According to ML-r²SCAN, Ga<sub>4</sub>Y<sub>3</sub>Sr [No. 123] has a plasmonic FOM (−Re ε/Im ε) at 633 nm of 0.09.

According to ML-r²SCAN, Ag<sub>2</sub>PdSc [No. 139] has a plasmonic FOM (−Re ε/Im ε) at 633 nm of 0.00.